Neural-network predictions for known or invented materials:

formula; symmetry; theory; result
LaZnLiO3; P-1; ML-PBE0; electronic dielectric constant 3.63
Li4B4TeSe7; P2; ML-hybrid DFT (HSE06); electronic dielectric constant 5.46
Pt3TaMg3O11; P21; ML-hybrid DFT (HSE06); electronic dielectric constant 6.12
Sr3Ge2As4; P-1; ML-r2SCAN and r2SCAN+rVV10; electronic dielectric constant 9.4
Cd3ZnSr2PoBr10; Pm; ML-hybrid DFT (HSE06); electronic dielectric constant 3.80
SrAg2S4; I41/a; ML-hybrid DFT (HSE06); electronic dielectric constant 7.23
BeCN2; I-4m2; ML-r2SCANh; electronic dielectric constant 3.39
Co3Rb2S4; Fmmm; ML-HSE06, on the structure from r2SCAN+rVV10; high-frequency dielectric constant (HSE06) 5.14
AuLaSrTe2S; Cmcm; ML-hybrid DFT (HSE06); electronic dielectric constant 8.0
MgCdZn2Se4; I-42m; ML-r2SCAN and r2SCAN+rVV10; electronic dielectric constant 5.79
Be4SiP4; P-42m; ML-DFT (r2SCAN); electronic dielectric constant 9.5
Ga4SrZnO8; Imm2; ML-hybrid DFT (HSE06); electronic dielectric constant 3.17
PbFCl-type NdOCl; -; ML-DFT-PBEsol; electronic dielectric constant 4.30
ordered ZnS0.75Se0.25; P63/mcm; ML-r2SCAN and r2SCAN+rVV10; electronic dielectric constant 5.78
ZnMg3Si2O8; P-1; ML-DFT (r2SCAN); electronic dielectric constant 2.87
Al4ZnAs4Se; R3; ML-hybrid DFT (HSE06); electronic dielectric constant 7.80